Machine-learning estimates, not calculations

[ML-predicted r2SCAN+rVV10] Cu2S (100) on top of SrCN2 (01-12): work of separation = 0.56 J/m²
[ML-predicted r2SCAN+rVV10] Pm-3m TiRe(110) on F-43m GaP(110) (remark: this method failed a lab check: work of separation): work of separation = 3.39 J/m²
[ML-predicted r2SCAN+rVV10] P63/mmc WSe2(0001) on Pnma LaRhO3(001): work of separation = 0.41 J/m²
[ML-predicted r2SCAN+rVV10] FeCo (110) on top of Au (111): work of separation = 3.32 J/m²
[ML-predicted r2SCAN+rVV10] P63/mcm Hf5Si3(10-10) on Pna21 ZnSiN2(010) (remark: this method failed a lab check: work of separation): work of separation = 3.21 J/m²
[ML-predicted r2SCAN+rVV10] Fm-3m YB12(111) on Pm-3m NdHg(111): work of separation = 3.64 J/m²
[ML-predicted r2SCAN+rVV10] P6/mmm ZrB2(0001) on Pm-3m TmAu(110): work of separation = 3.61 J/m²
[ML-predicted r2SCAN+rVV10] VIr3 (110) on top of Sr2Ru3O10 (100): work of separation = 3.06 J/m²
[ML-predicted r2SCAN+rVV10] Pnma PdGe(011) on P-6m2 WC(10-11): work of separation = 2.94 J/m²
[ML-predicted r2SCAN+rVV10] NiAl (110) in contact with BiOCl (001) (matlockite structure) (remark: this method failed a lab check: a work of adhesion's change between two substrates): work of separation = 0.28 J/m²
[ML-predicted r2SCAN+rVV10] CuGaSe2 (101) on top of BeS (110): work of separation = 0.2 J/m²
[ML-predicted r2SCAN+rVV10] GaO2H (100) on top of LiRhO2 (10-14): work of separation = 1 J/m²